Rough figures, taken from calculations and perturbed at random

[approximate HSE06] zinc-blende GaAs, Sn_Ga-V_As complex (remark: Sn_Ga–v_As can rearrange into a lower defect; v_As can rearrange into a lower defect): binding energy in the neutral charge state = 1.13 eV
[approximate HSE06] wurtzite GaN, substitutional As on the N site as a nearest neighbour of the Li-on-Ga substitution (remark: As_N–Li_Ga can rearrange into a lower defect): neutral-state association energy = 1.89 eV
[approximate HSE06] diamond cubic Si in Fd-3m, hydrogen interstitial beside indium replacing a silicon atom: binding energy when E_F lies at the conduction band's bottom = 0.37 eV
[approximate HSE06] monoclinic ZrO2, vacant O site paired with the O monovacancy at nearest-neighbour distance: binding energy (attraction positive) for v_O(0) + v_O(+1) → v_O–v_O(+1) = 0.41 eV
[approximate HSE06] α-Al2O3, substitutional C on the O sublattice paired with Ge in place of one Al atom (remark: C_O–Ge_Al(-3) has rearranged away from the named sites): energy released by the reaction C_O(-2) + Ge_Al(-1) → C_O–Ge_Al(-3) = 0.3 eV
[approximate HSE06] monoclinic HfO2 in P21/c, Ta_Hf substitution beside S substituting for O (remark: a level of S_O–Ta_Hf may be missing): energy lowering upon pairing, S_O(0) + Ta_Hf(-1) → S_O–Ta_Hf(-1) = 0.51 eV
[approximate HSE06] HfSiO4 in I41/amd, nearest-neighbor pair of Y replacing a Hf atom and B at a Si site: binding energy (Fermi level at mid-gap) = -0.2 eV
[approximate HSE06] Ge-I, N on Ge's site next to interstitial H: fixed-charge binding energy (q = 0) = 1.89 eV
[approximate HSE06] cubic BN, complex of Si replacing a B atom and a Si_B substitution: binding energy evaluated at the conduction band's bottom = 2.08 eV
[approximate HSE06] HfZrO4 in Pc, Al atom occupying a Hf site paired with a Si_Hf substitution, an ordered alloy: E_B (neutral) = 0.58 eV
[approximate HSE06] crystalline InGaZnO4, with Ga and Zn ordered in rows, N substituting for O paired with a vacancy on the Ga sublattice at nearest-neighbour distance (remark: the host may rearrange around N_O–v_Ga(+1); the host may rearrange around v_Ga(0); v_Ga can rearrange into a lower defect): association energy for N_O(+1) + v_Ga(0) → N_O–v_Ga(+1) = 5.4 eV
[approximate HSE06] zinc-blende ZnSe, Al on Zn's site next to a vacancy of Se: charge-conserving binding energy for Al_Zn(+1) + v_Se(0) → Al_Zn–v_Se(+1) = 0.05 eV